Predictions of a model fitted to DFT for known or invented materials

ML-r2SCAN with HSE06 band edges run on GaScSO6 (P-31c), point defect Zn_Sc (remark: further charges may be stable) finished: transition level above valence band (0/-1) = 1.25 eV
ML-r2SCAN with HSE06 band edges run on YSi3N5 (P212121), point defect C_N (remark: further charges may be stable) finished: transition level above valence band (0/-1) = 1.78 eV